This document contains no calculations or measurements, only machine-learned estimates of what each named method would give. Some random noise has been added.

For Y_Si-S_Ge in zincblende SiGe (long-range-ordered alloy), the E_bind (neutral pair from neutral constituents, positive if bound) expected from estimated HSE06 hybrid DFT is 3.03 eV.
We consider Br on Si's site next to C on Si's site in diamond cubic Si (Fd-3m), for which the estimated HSE06 hybrid DFT binding energy (positive if they attract) (between neutral defects) is 0.8 eV.
In this work, the attachment energy (one extra neutral interstitial joining a neutral cluster, positive if bound) for the Nb interstitial held at a dopant-vacancy complex of composition C2V in diamond cubic Si at the estimated HSE06 hybrid DFT level is 4.0 eV.
For chlorine incorporated on the phosphorus sublattice next to the zirconium interstitial in indium phosphide (InP), the estimated HSE06 hybrid DFT association energy (positive means attraction) for neutral pair from neutral constituents is 0.18 eV.
For Hf on a lattice site paired with F on a lattice site in diamond-cubic Ge (Fd$\bar{3}$m, cubic), the estimated HSE06 hybrid DFT E$_{bind}$ for neutral defects (positive means attraction) is 2.75 eV.
The interfacial segregation energy obtained with estimated r2SCAN meta-GGA for the Zr interstitial in the interfacial region of LaB6/Si(001) (remark: an idealized interface) is -2.64 eV.
